# Surrogate-model predictions for known or invented materials (not first-principles results)

formula	functional	remark	density (d) [g/cm³]
a-Hf$_{0.57}$Al$_{0.23}$Zr$_{0.13}$La$_{0.07}$O$_{1.17}$N$_{0.45}$	ML-r²SCAN+rVV10	a learned potential made the glass	7.7
a-Te$_{48}$Ge$_{32}$Si$_{20}$	ML-r²SCAN+rVV10	a learned potential made the glass	4.9
a-Sb$_{67}$Ge$_{20}$Te$_{13}$	ML-r²SCAN+rVV10	a learned potential made the glass	6.0
a-Te$_{65}$Ge$_{18}$Se$_{17}$	ML-r²SCAN+rVV10	a learned potential made the glass	5.2
a-SiO$_{2}$-Nb$_{2}$O$_{5}$ (molar ratio 81.7:18.3)	ML-r²SCAN+rVV10	a learned potential made the glass	2.8
a-SiO$_{2}$-B$_{2}$O$_{3}$-BaO (molar ratio 64.7:15.6:19.7)	ML-r²SCAN+rVV10	a learned potential made the glass	2.9
a-Te$_{45}$Se$_{27}$As$_{16}$Ge$_{12}$	ML-r²SCAN+rVV10	a learned potential made the glass	5.0
a-BaO	ML-r²SCAN+rVV10	a learned potential made the glass	5.5